At the ML-r2SCAN with HSE06's shift level, amorphous Sn46Te36Ga18 oxide (remark: a learned potential made the glass; this method failed a lab check) shows a predicted Tauc optical gap of 3.12 eV.
According to ML-r2SCAN with HSE06's shift, amorphous SiWMgLaO$_x$N$_y$ (Si:W:Mg:La = 70:20:7:3, O:N = 75:25) (remark: a learned potential made the glass; this method failed a lab check) has a predicted Tauc optical gap of 4.00 eV.
According to ML-r2SCAN with HSE06's shift, amorphous Cu52La32Si16 oxide (remark: a learned potential made the glass; this method failed a lab check) has a predicted Tauc optical gap of 3.96 eV.
At the ML-r2SCAN with HSE06's shift level, amorphous Y$_{0.5}$Ti$_{0.27}$W$_{0.23}$O$_{1.98}$ (remark: a learned potential made the glass; this method failed a lab check) shows a predicted Tauc optical gap of 4.26 eV.
At the ML-r2SCAN with HSE06's shift level, amorphous Ba$_{0.51}$Zr$_{0.49}$O$_{1.49}$ (remark: a learned potential made the glass; this method failed a lab check) shows a predicted Tauc optical gap of 5.07 eV.
At the ML-r2SCAN with HSE06's shift level, amorphous Ta$_{0.53}$Al$_{0.33}$Zr$_{0.14}$O$_{2.1}$ (remark: a learned potential made the glass; this method failed a lab check) shows a predicted Tauc optical gap of 4.85 eV.
According to ML-r2SCAN with HSE06's shift, amorphous B51Si49 oxynitride with 31% N (remark: a learned potential made the glass; this method failed a lab check) has a predicted Tauc optical gap of 5.39 eV.
At the ML-r2SCAN with HSE06's shift level, amorphous W77Zn23 oxide (remark: a learned potential made the glass; this method failed a lab check) shows a predicted Tauc optical gap of 4.15 eV.
According to ML-r2SCAN with HSE06's shift, amorphous Cu31Bi29W27Te13 oxide (remark: a learned potential made the glass; this method failed a lab check) has a predicted Tauc optical gap of 3.62 eV.
At the ML-r2SCAN with HSE06's shift level, amorphous K$_{0.65}$Si$_{0.26}$P$_{0.09}$O$_{1.07}$ (remark: a learned potential made the glass; this method failed a lab check) shows a predicted Tauc optical gap of 4.97 eV.
According to ML-r2SCAN with HSE06's shift, amorphous Y37Te63 (remark: a learned potential made the glass; this method failed a lab check) has a predicted Tauc optical gap of 1.71 eV.
At the ML-r2SCAN with HSE06's shift level, amorphous Ag$_{0.19}$As$_{0.26}$Se$_{0.55}$ (remark: a learned potential made the glass; this method failed a lab check) shows a predicted Tauc optical gap of 1.04 eV.
According to ML-r2SCAN with HSE06's shift, amorphous Bi$_{0.63}$Sb$_{0.16}$S$_{0.21}$ (remark: a learned potential made the glass; this method failed a lab check) has a predicted Tauc optical gap of 0.59 eV.
According to ML-r2SCAN with HSE06's shift, amorphous In$_{0.74}$Zn$_{0.18}$W$_{0.08}$O$_{1.53}$ (remark: a learned potential made the glass; this method failed a lab check) has a predicted Tauc optical gap of 2.55 eV.
According to ML-r2SCAN with HSE06's shift, amorphous Sb$_{0.13}$Te$_{0.36}$Se$_{0.51}$ (remark: a learned potential made the glass; this method failed a lab check) has a predicted Tauc optical gap of 0.83 eV.
At the ML-r2SCAN with HSE06's shift level, amorphous AlLaO$_x$N$_y$ (Al:La = 88:12, O:N = 85:15) (remark: a learned potential made the glass; this method failed a lab check) shows a predicted Tauc optical gap of 5.29 eV.